Crystal & Space group & System & Theory & Remark & Result \\
\hline
Ga₁₁S₁₅N & P1 & - & ML-r2SCANh & - & formation energy per atom -0.8 eV atom⁻¹ \\
(001)-oriented Cu₂MgGeTe₂Se₂ surface & C2 & from the bulk band edges & ML-hybrid DFT (HSE06) & - & ionization potential (IP) 5.4 eV \\
(100)-oriented CaP₂ surface & I4₁22 & - & ML-DFT (LDA) & - & surface energy 0.7 J/m² \\
(100)-oriented magnesium selenide surface & F4̄3m & from the bulk band edges & ML-r2SCAN+rVV10 & - & ionization potential (IP) 6.5 eV \\
Ti₂PoO₆ & Pbcn & - & ML-hybrid DFT (HSE06) & - & estimated band-gap energy 3.8 eV \\
Mg₃Pt₂Zn₄ & C2/m & - & ML-DFT (r2SCAN) & - & free-carrier plasma frequency 6.0 eV \\
(100)-oriented silica surface & P4₂/mnm & - & ML-DFT (r2SCAN) & - & ionization potential (IP) 8.7 eV \\
a-(Sc₂O₃)₀.₄₇₁(TiO₂)₀.₅₂₉ & - & - & ML-DFT (r2SCAN) & a learned potential made the glass & total dielectric constant (electronic + ionic) 24 \\
Tl(0001)/ZrSe₂ monolayer & - & - & ML-r2SCAN+rVV10 with HSE06 band edges & this method failed a lab check & E_c − E_F at the interface 0.2 eV \\
NiAuZn₂ & Ibam & - & ML-DFT (r2SCAN) & - & G-modulus 34 GPa \\
Sr₂HfZn₁₀AgPd₂ & P4/mmm & - & ML-DFT (r2SCAN) & - & formation energy per atom -0.3 eV atom⁻¹ \\
FeCu₃Ag₂As₂O₈ & P1 & - & ML-r2SCAN+rVV10 & - & G-modulus 22 GPa \\
I4Cl6O2F3 & P-3m1 & - & ML-r2SCAN+D4 & - & G-modulus 6 GPa \\
Ag with In in solid solution (650 K) & - & - & ML-DFT (r2SCAN) & - & ΔG_seg at grain boundaries -0.1 eV \\
amorphous Au94Si6 oxide & - & - & ML-DFT (r2SCAN) & a learned potential made the glass & total dielectric constant (electronic + ionic) 14 \\
a-(TeO₂)₀.₅₅(BaO)₀.₄₅ & - & - & ML-r2SCAN+rVV10 & a learned potential made the glass & energy of formation ΔE_f -2.0 eV atom⁻¹ \\
Ru with In in solid solution (500 K) & - & - & ML-DFT (r2SCAN) & - & ΔG_seg at grain boundaries -0.7 eV \\
Sr3P14 & P21/c & interstitial H, in the growth that favours it most & ML-r2SCAN with HSE06 band edges & further charges may be stable & ΔH_f (E_F = E_VBM + E_g/2) 1.3 eV \\
ZnSe₁₋ₓTeₓ (x = 0.6875)/In₀.₃₇₅Al₀.₅₆₂₅Ga₀.₀₆₂₅As₀.₉₃₇₅P₀.₀₆₂₅ heterojunction, coherently strained to (001)-oriented CdSe & - & - & ML-HSE06+SOC & this method failed a lab check & CBO (second layer − the first layer) -0.4 eV \\
CdZnTe2 & P3m1 & Al on Zn's site & ML-hybrid DFT (HSE06) & further charges may be stable & charge-state transition level (+/0) referenced to the VBM 1.7 eV \\
Na2Al3Zn2CrO9 & P-1 & - & ML-DFT (r2SCAN) & - & hole effective mass 9 m_e \\
Pd(111) on a Co-terminated CoSi(111) substrate & - & - & ML-r2SCAN+rVV10 & this method failed a lab check & reversible work per unit area to separate the interface into two free surfaces 3.9 J/m² \\
LaPtAl & P-62m & La and Pt on each other's sites, charge: 0 & ML-DFT (r2SCAN) & - & total energy change on exchanging the positions of two nearby atoms 3.5 eV \\
AgSnF₆ & P1̄ & - & ML-DFT (r2SCAN) & without LO-TO splitting & top zone-centre optical mode 600 cm-1 \\
Ca₃Pd₂Si₃ & Cmcm & - & ML-DFT (r2SCAN) & - & free-carrier plasma frequency 3.4 eV \\
LiInC₄N₄ & P4̄3m & neutral V_{C}, C-rich & ML-DFT (r2SCAN) & - & formation enthalpy 1.7 eV \\
a-(ZrO₂)₀.₅₇(Ta₂O₅)₀.₁₆₃(HfO₂)₀.₂₆₇ & - & - & ML-r2SCAN with HSE06's shift & a learned potential made the glass; this method failed a lab check & estimated Tauc bandgap E_g 4.9 eV \\
Mg₃Al₂Se₆ & R3̄m & - & ML-hybrid DFT (HSE06) & - & estimated band-gap energy 2.1 eV \\
(101̄0)-oriented Rb₂TeF₆ surface & P3̄m1 & from the bulk band edges & ML-hybrid DFT (HSE06) & - & ionization potential (IP) 5.9 eV \\
SrThAs2 & P3m1 & - & ML-DFT (r2SCAN) & - & optical dielectric constant calculated with r2SCAN 10 \\
Er2Be2SiO7 & P-421m & (100) surface & ML-DFT (r2SCAN) & 4f levels left out & ionization potential (IP) 6.2 eV \\
CaLiInSe₃ & P2₁/m & - & ML-r2SCAN+rVV10 & - & hole effective mass 1.0 m_e \\